V(Ag) migration in Cs₃Ag₃Bi₂ [C2/m, #12] (ion charge: 2, path: the easiest) was studied in ML-HSE06 on a learned potential's paths, where its E_mig equals 0.69 eV. Within ML-r2SCAN+rVV10 on a learned potential's paths, V(Zr) migration in Zr₂TiC₃ [C2/m, #12] (path: the easiest) is found to have an E_mig of 3.36 eV. Gadolinium diffusing interstitially in CeGdCu₂O₂Te₂ [P4mm, #99] (ion charge: 2, path: the easiest) was studied in ML-HSE06 on a learned potential's paths, where its E_mig equals 1.64 eV. Sr migration by the vacancy mechanism in SrSO4 [I41/a] (charge: 2, path: the easiest) was studied in ML-r2SCAN on a learned potential's paths, where its E_mig equals 2.34 eV. Ba migration by the vacancy mechanism in BaPt4Ge12 [Im-3] (path: the easiest) was studied in ML-r2SCAN on a learned potential's paths, where its E_mig equals 3.92 eV. Within ML-r2SCAN on a learned potential's paths, calcium diffusing interstitially in Ca₃Ga₂O₆ [I4/mmm, #139] (ion charge: 2, path: the easiest) is found to have an E_mig of 0.48 eV. V(N) migration in Nb₄N₅ [I4/m, #87] (path: the easiest) was studied in ML-r2SCAN on a learned potential's paths, where its E_mig equals 2.84 eV. V(Te) migration in CrIn₆Te₉Se₄ [Pc, #7] (path: the easiest) was studied in ML-r2SCAN+rVV10 on a learned potential's paths, where its E_mig equals 0.95 eV.